Machine-learning estimates, not calculations

Ta4N5(100) grown on platinum manganese (110)
functional: surrogate r2SCAN+rVV10
separation work: 2.8 J/m^2

Pd3Sn(110) grown on titanium disilicide (111) [Fddd]
functional: surrogate r2SCAN+rVV10
separation work: 3.7 J/m^2

nickel disilicide (110) grown on lutetium(10-10)
functional: surrogate r2SCAN+rVV10
separation work: 3 J/m^2

film of indium(101) on tugarinovite-structured molybdenum dioxide (−101)
functional: surrogate r2SCAN+rVV10
remark: this method has passed no lab check, and failed one on pairs that react
ideal work of separation (W_sep): 0.7 J/m^2

Pm-3m YPt3(100) on Fdd2 Y3Ge5(001)
functional: surrogate r2SCAN+rVV10
separation work: 4.5 J/m^2

palladium(111) grown on Ga4GeO8(001)
functional: surrogate r2SCAN+rVV10
remark: this method failed a lab check: work of separation
separation work: 1.5 J/m^2

P-4m2 InGaAs2(112) [zincblende (110)] on Pnma SrHfO3(001)
functional: surrogate r2SCAN+rVV10
separation work: 1.3 J/m^2

zinc ferrite (111) grown on ruthenium diphosphide (001)
functional: surrogate r2SCAN+rVV10
separation work: 1.6 J/m^2